Machine-learning estimates, not calculations

film of monoclinic Sr2B2O5 (001) on tetragonal InGaSb2 (100) [zincblende (110)] by ML-estimated r2SCAN+rVV10 => ideal work of separation 0.5 J m-2
film of orthorhombic Zr2Se (010) on 1T-PtTe2 (0001) by ML-estimated r2SCAN+rVV10 => ideal work of separation 1.8 J m-2
film of hexagonal Sr (10-10) on trigonal SrMg2N2 (0001) by ML-estimated r2SCAN+rVV10 (remark: this method failed a lab check: work of separation) => ideal work of separation 0.6 J m-2
film of tetragonal CoPt (001) on fcc Cu (100) by ML-estimated r2SCAN+rVV10 => ideal work of separation 3.6 J m-2
film of rhombohedral MoB2 (10-14) on hexagonal BaAgP (11-20) by ML-estimated r2SCAN+rVV10 (remark: this method failed a lab check: work of separation) => ideal work of separation 2.2 J m-2
film of tetragonal AgInSe2 (101) on rhombohedral ZnPtF6 (01-12) by ML-estimated r2SCAN+rVV10 => ideal work of separation 0.4 J m-2
film of monoclinic Ni5Ge3 (110) on cubic BP (111)A by ML-estimated r2SCAN+rVV10 (remark: this method failed a lab check: work of separation) => ideal work of separation 3.4 J m-2
film of tetragonal TaO2 (110) on tetragonal Mn2Au (110) by ML-estimated r2SCAN+rVV10 => ideal work of separation 1.6 J m-2